Estimated by a model fitted to DFT

When the C_N-Nb_Ga pair in wurtzite GaN (P63mc) is calculated with ML-HSE06, the pair binding energy at total charge +1 is 1.5 eV.

We ran ML-predicted HSE06 on Li on In's site next to Y on In's site in In0.5Ga0.5As, with In and Ga in alternate (001) planes (the real alloy is mostly random) and found that its association energy for Li_In(0) + Y_In(0) → Li_In–Y_In(0) is 0.09 eV.

When interstitial Li next to interstitial vanadium (V, which isn't a vacancy) in monoclinic HfO2 (P21/c) is calculated with ML-HSE, the pair binding energy for E_F at the CBM (positive means attraction) is 0.37 eV.

When a nearest-neighbor pair of a Na_i interstitial and As substituting for Sr in tetragonal SrTiO3 (I4/mcm) is calculated with ML-HSE06, the binding energy (positive if they attract) (As_Sr(-3) + Na_i(+1) → As_Sr–Na_i(-2)) is 0.63 eV.

We ran surrogate HSE06 on Ba on B's site next to Ta on B's site in c-BN and found that its charge-neutral pair binding energy is 3.52 eV.

We ran estimated HSE06 on the Mo_Ga-Zr_Ga complex in β-Ga2O3 and found that its binding energy of the +3 complex is -0.67 eV.

We ran ML-predicted HSE06 on the 1NN complex of S substituting for O with a single Na atom replacing Si in α-quartz SiO2 and found that its neutral binding energy is 4.66 eV.

When the N_O-Cu_i pair in bixbyite Sc2O3 is calculated with ML-HSE06, the pair binding energy at total charge 0 is 0.89 eV.

When the Ti-on-Mo substitution in the first coordination shell of interstitial Cl in 2H-MoS2 (P63/mmc) is calculated with estimated HSE06, the energy gain upon Ti_Mo(-2) + Cl_i(+1) → Ti_Mo–Cl_i(-1) is 1.53 eV.

We ran ML-estimated HSE06 on the Sc_Ga substitutional defect and Al at a site normally held by Ga side by side in zinc-blende GaAs and found that its binding energy (positive if they attract) (Fermi level at the conduction band's bottom) is -0.01 eV.

We ran ML-estimated HSE06 on Br occupying one P site and a single Li interstitial on neighbouring sites in zinc-blende GaP and found that its charge-conserving binding energy for Br_P(+1) + Li_i(+1) → Br_P–Li_i(+2) is -0.33 eV.

We ran ML-HSE06 on Si replacing a Hf atom beside Fe replacing a Zr atom in HfZrO4 (Pc) (an ordered alloy) and found that its binding energy (positive if they attract) (Fe_Zr(+1) + Si_Hf(+1) → Fe_Zr–Si_Hf(+2)) is 0.2 eV.

When the W_Ga-V_Ga complex in zinc-blende GaSb is calculated with ML-HSE06, the energy gain upon W_Ga(+1) + v_Ga(-2) → W_Ga–v_Ga(-1) is 0.57 eV.

When a complex of substitutional Se on the P site and Ba substituting for In at nearest-neighbour separation in zinc-blende InP (F-43m) is calculated with ML-estimated HSE06, the binding energy of the complex formed via Ba_In(-1) + Se_P(+1) → Ba_In–Se_P(0) is 0.54 eV.

We ran ML-HSE06 on P on O's site next to interstitial O in rock-salt MgO and found that its binding energy when E_F lies at the conduction band's bottom is -0.28 eV.

We ran ML-predicted HSE06 on the Te-on-N substitution directly beside Ga substituting for Si in orthorhombic Si2N2O and found that its complex binding energy with E_F at the valence band's top is 1.97 eV.

We ran surrogate HSE06 on the Zr monovacancy immediately neighbouring Cu at an interstitial site in monoclinic ZrO2 and found that its binding energy (positive if they attract) (Fermi level at mid-gap) is 3.69 eV.

When a single Zr atom replacing Hf and substitutional K on the Hf site side by side in hafnon, HfSiO4 is calculated with ML-estimated HSE06, the binding energy associated with K_Hf(+2) + Zr_Hf(0) → K_Hf–Zr_Hf(+2) is -0.1 eV.

When the nearest-neighbour configuration of Ag on the Si sublattice and Ag occupying one Si site in silicon is calculated with ML-HSE06, the fixed-charge binding energy for Ag_Si(0) + Ag_Si(0) → Ag_Si–Ag_Si(0) is 1.71 eV.

When a complex of substitutional La on the Be sublattice and substitutional Ta on the Be sublattice in wurtzite BeO is calculated with ML-HSE06, the binding energy in the neutral charge state is 2.39 eV.

We ran surrogate HSE06 on substitutional titanium on the germanium sublattice paired with a cobalt interstitial in rutile GeO2 (P42/mnm) and found that its defect-pair binding energy for Ti_Ge(0) + Co_i(+3) → Ti_Ge–Co_i(+3) is 0.23 eV.

We ran estimated HSE06 on interstitial Cl in the first coordination shell of one As atom in place of a host Te atom in zinc-blende CdTe and found that its defect-pair binding energy for As_Te(-1) + Cl_i(+1) → As_Te–Cl_i(0) is 0.76 eV.

We ran ML-predicted HSE06 on substitutional Se on the O site in the first coordination shell of Cl at a site normally held by O in wurtzite ZnO and found that its binding energy (positive if they attract) (between neutral defects) is -0.04 eV.

When an extra C atom between lattice sites as a nearest neighbour of substitutional Ga on the C site in 4H-SiC is calculated with ML-predicted HSE06, the energy gain upon Ga_C(0) + C_i(+2) → Ga_C–C_i(+2) is 2.15 eV.

We ran ML-HSE06 on the Ru_Si-Co_i pair in SiGe, ordered as zinc blende (the real alloy is random) and found that its stabilization energy of the pair in Ru_Si(+1) + Co_i(+1) → Ru_Si–Co_i(+2) is -0.05 eV.

When the Ga_Al-La_Al pair in α-Al2O3 (R-3c) is calculated with surrogate HSE06, the binding energy when E_F lies at the valence band's top is 0.02 eV.

We ran ML-HSE06 on C substituting for La and one Mg atom in place of a host La atom side by side in hexagonal La2O3 and found that its binding energy for all-neutral constituents is 4.56 eV.

When the C-on-O substitution as a nearest neighbour of Zn at a site normally held by Sn in cassiterite (SnO2) is calculated with ML-predicted HSE06, the equilibrium binding energy at the conduction band's bottom is 1.85 eV.

We ran ML-estimated HSE06 on a complex of As in place of one S atom and substitutional Nb on the W sublattice in bulk 2H-WS2 and found that its binding energy (attraction positive) for As_S(-1) + Nb_W(-1) → As_S–Nb_W(-2) is -0.79 eV.

When the nearest-neighbour configuration of the Zr vacancy and W on the Si sublattice in ZrSiO4 (I41/amd) is calculated with ML-estimated HSE06, the binding energy of the -4 complex is 0.69 eV.

We ran surrogate HSE06 on substitutional Zr on the Ce site adjacent to substitutional Y on the Ce site in ceria (CeO2) (Fm-3m) and found that its association energy for Y_Ce(-1) + Zr_Ce(+1) → Y_Ce–Zr_Ce(0) is 0.42 eV.

When P on the La sublattice with the Nb_La substitutional defect as its nearest neighbour in rhombohedral LaAlO3 (R-3c) is calculated with ML-estimated HSE06, the energy gain upon Nb_La(+2) + P_La(+2) → Nb_La–P_La(+4) is 0.35 eV.